Estimated by a model fitted to DFT

With surrogate DFT-HSE06, we obtain for a Zr_O-Oᵢ pair in monoclinic ordered Hf₀.₅Zr₀.₅O₂ (Pc, No. 7) (an ordered alloy) a binding energy of the complex for Zr_O²⁺ + Oᵢ²⁻ → (Zr_O–Oᵢ)⁰ (energy released on pairing) of 2.39 eV.
Calculations on a pair made of antisite O on the Hf sublattice and an interstitial vanadium atom in zircon-type hafnium silicate with estimated DFT-HSE06 yield a binding energy of the complex for Fermi energy at mid-gap (energy released on pairing) of 5.13 eV.
Calculations on P on Si's site next to interstitial Li in 4H-SiC (P63mc) with estimated DFT-HSE06 yield a binding energy of the complex for Fermi energy at mid-gap (energy released on pairing) of -0.43 eV.
Calculations on N on O's site next to interstitial F in wurtzite ZnO (P63mc) with estimated DFT-HSE06 yield a binding energy of the complex for N_O⁰ + Fᵢ¹⁻ → (N_O–Fᵢ)¹⁻ (energy released on pairing) of 0.32 eV.